# Machine-learning estimates for real and hypothetical materials (not calculations)

With ML-HSE06 with spin–orbit coupling, we obtain for In0.25Al0.6875Ga0.0625P/In0.25Al0.75P on GaAs(001) (remark: this method failed a lab check) a conduction band discontinuity ΔE_c (positive if higher in In0.25Al0.75P) of -0.03 eV.
With ML-HSE06 with spin–orbit coupling, we obtain for the Ge0.21875Si0.78125/Ge0.84375Si0.15625 heterojunction, strained to Si0.5Ge0.5 (001) (remark: this method failed a lab check) a conduction band discontinuity ΔE_c (positive if higher in Si0.15625Ge0.84375) of 0.46 eV.